About these data: all values are estimated by a machine-learned model of the named method and are neither calculated nor measured. Some random noise has been added.

Note on one Ge atom in place of a host Si atom where WGe2 (MoSi2 type) meets Si(110) (remark: an idealized interface): segregation energy with estimated r2SCAN is -0.36 eV.
Estimated r2SCAN puts the segregation energy (best interface site versus semiconductor bulk, negative values favour pile-up) for substitutional In on the Si site in the interfacial region of Rh3Se8/Si(100) (remark: an idealized interface) at about -1.8 eV.
Entry for a substitutional Si atom at the Ge(100) face beneath a layer of YPd3 (remark: an idealized interface): estimated r2SCAN solute segregation energy (energy with the dopant at its preferred interface site less that with it in the semiconductor) = -0.1 eV.
Applied to a substitutional As atom in the interfacial region of ScGe (CrB type)/SiGe(100) (remark: an idealized interface), estimated r2SCAN gives the segregation energy per dopant atom as 0.0 eV.
The estimated r2SCAN value of the interfacial segregation energy for an extra Al atom between lattice sites at an interface site in the Ag3Sb/Si(111) stack (remark: an idealized interface) is -2.5 eV.
This section concerns an extra Mn atom between lattice sites at an interface site in the Ir/SiGe(110) stack (remark: an idealized interface), whose interface segregation energy (lowest-energy interface site minus semiconductor bulk site) in estimated r2SCAN is about -1.6 eV.
For an extra W atom between lattice sites at the SiO1.22N0.52/Si(100) interface (remark: an idealized interface; a learned potential made the glass), the dopant segregation energy (best interface site relative to the semiconductor interior, negative if the interface is preferred) expected from estimated r2SCAN is 0.3 eV.
As for a single Te atom replacing Si at an interface site in the Gd3Si5/SiGe(110) stack (remark: an idealized interface), the best-site segregation energy with estimated r2SCAN comes out at -3.50 eV.
For reference, the estimated r2SCAN bulk-to-interface segregation energy for substitutional N on the Si site located at the Si(110)/CoSi boundary (remark: an idealized interface) is about -1.9 eV.
